Estimated by a model fitted to DFT

{"compound": "wurtzite ZnO", "system": "Ga on Zn's site next to interstitial N", "method": "ML-estimated HSE06", "remark": "shallow levels aren't counted", "+2/+1 transition level relative to the CBM (downward) [eV]": 2.15}
{"compound": "beta-Si3N4", "space_group": "P63/m", "system": "complex of a C_N substitution and I in place of one N atom", "method": "ML-estimated HSE06", "remark": "shallow levels aren't counted", "distance of the +1/-1 level below the conduction band [eV]": 1.72}